# Estimates from a network trained on simulations for possibly hypothetical materials (not simulated directly)

Compound  Symmetry  Case  Functional  Result
Cu2SiTe2Se  Cmc21  -  ML-DFT (r2SCAN)  mean lattice thermal conductivity with one isotope of each element at 300 K by the Boltzmann equation in r2SCAN 5.0 W/(m K)
CuIn₃Sb₂Te₂  #115  temperature: 300  ML-DFT (r2SCAN)  mean lattice thermal conductivity with one isotope of each element at 300 K by the Boltzmann equation in r2SCAN 7.4 W/(m K)
Zn₃BiFeO₆  #167  evaluated at temperature T = 300 K  ML-DFT (r2SCAN)  isotopically pure lattice thermal conductivity 3.8 W/(m K)
lanthanum niobate  #40  -  ML-DFT (r2SCAN)  mean lattice thermal conductivity with one isotope of each element at 300 K by the Boltzmann equation in r2SCAN 2.33 W/(m K)
AgCuLu₂Cl₄  #187  evaluated at temperature T = 300 K  ML-DFT (r2SCAN)  isotopically pure lattice thermal conductivity 1.84 W/(m K)
Bi2ScO4Cl  P4/mmm  -  ML-DFT (r2SCAN)  mean lattice thermal conductivity with one isotope of each element at 300 K by the Boltzmann equation in r2SCAN 6.4 W/(m K)
Bi₂TeSe₂  #160  temperature: 300  ML-DFT (r2SCAN)  mean lattice thermal conductivity with one isotope of each element at 300 K by the Boltzmann equation in r2SCAN 1.53 W/(m K)
Gd₄HfGe₂O₁₂  #8  -  ML-DFT (r2SCAN)  mean lattice thermal conductivity with one isotope of each element at 300 K by the Boltzmann equation in r2SCAN 5.8 W/(m K)
Na₄Zr₂Si₃O₁₂  #188  evaluated at temperature T = 300 K  ML-DFT (r2SCAN)  isotopically pure lattice thermal conductivity 1.33 W/(m K)
Na2B16TeSe17  I-4  at 300 K  ML-r²SCAN+rVV10  isotopically pure lattice thermal conductivity 3.11 W/(m K)
BiPtVO₆  #163  evaluated at temperature T = 300 K  ML-DFT (r2SCAN)  isotopically pure lattice thermal conductivity 3.15 W/(m K)
LiAlCr₄O₆  #21  evaluated at temperature T = 300 K  ML-r²SCAN+U  isotopically pure lattice thermal conductivity 13.5 W/(m K)
ordered Hg₀.₅Cd₀.₅S  #166  evaluated at temperature T = 300 K  ML-r²SCAN+rVV10  isotopically pure lattice thermal conductivity 3.03 W/(m K)
Ga₅As₃Se₃  #8  temperature: 300  ML-r²SCAN+rVV10  mean lattice thermal conductivity with one isotope of each element at 300 K by the Boltzmann equation in r2SCAN 11.4 W/(m K)
ordered Ba₀.₇₅Ca₀.₂₅Zn₃C₄O₁₂  #143  evaluated at temperature T = 300 K  ML-DFT (r2SCAN)  isotopically pure lattice thermal conductivity 1.62 W/(m K)
Sm₂NiTeMoSe₂O₁₄  #2  evaluated at temperature T = 300 K  ML-r²SCAN+U  isotopically pure lattice thermal conductivity 1.75 W/(m K)
Ba₇Fe₈CrAs₁₆O₄₄  #6  evaluated at temperature T = 300 K  ML-DFT (r2SCAN)  isotopically pure lattice thermal conductivity 1.34 W/(m K)
Y₂TeO₂  #71  -  ML-DFT (r2SCAN)  mean lattice thermal conductivity with one isotope of each element at 300 K by the Boltzmann equation in r2SCAN 7.0 W/(m K)
Na4Y3InO8  R-3m  at 300 K  ML-DFT (r2SCAN)  isotopically pure lattice thermal conductivity 5.0 W/(m K)
Tl₃BiO₄Cl₄  #25  -  ML-DFT (r2SCAN)  mean lattice thermal conductivity with one isotope of each element at 300 K by the Boltzmann equation in r2SCAN 1.55 W/(m K)
ordered Sc₀.₅In₀.₅N  #166  temperature: 300  ML-r²SCAN+rVV10  mean lattice thermal conductivity with one isotope of each element at 300 K by the Boltzmann equation in r2SCAN 14.6 W/(m K)
InBi₂O₄Br  #123  evaluated at temperature T = 300 K  ML-DFT (r2SCAN)  isotopically pure lattice thermal conductivity 6.2 W/(m K)
Gd3Mg2AlCd4Se4S8  P-1  at 300 K  ML-r²SCAN+rVV10  isotopically pure lattice thermal conductivity 1.26 W/(m K)
MgNb₂Rh₃Bi₃  #9  temperature: 300  ML-DFT (r2SCAN)  mean lattice thermal conductivity with one isotope of each element at 300 K by the Boltzmann equation in r2SCAN 6.3 W/(m K)